Estimated by a model fitted to DFT

rutile TiO2, P occupying one Ti site and C on the Ti sublattice side by side by estimated HSE06 (remark: shallow levels aren't counted) => distance of the +4/+3 level below the conduction band 3.15 eV
β-Ga2O3, S_O-C_i pair by surrogate HSE06 => reaction energy gain for S_O(0) + C_i(0) → S_O–C_i(0) 0.08 eV